Calculated results with some random noise added

Compound; Case; Theory; Result
Al2O3; C_i carrying total charge -2, θ-phase; approximate HSE06; migration energy (along [0 1 0]) 1.68 eV
monoclinic HfO2; nearest-neighbor pair of Zr replacing a Hf atom and Sn on the Hf site; approximate HSE06; position of the 0/-2 level above the VBM 4.48 eV